## amorphous Si57Ta43 oxynitride with 32% N
ML-DFT (r2SCAN) results
remark: a learned potential made the glass
formation energy: -2.22 eV/atom

## Sc2Ca3Ge3O12 (Ia-3d, #230), Ca_Sc–Sc_Ca double antisite, charge: 0
ML-DFT (r2SCAN) results
energy to exchange two nearby atoms: 1.85 eV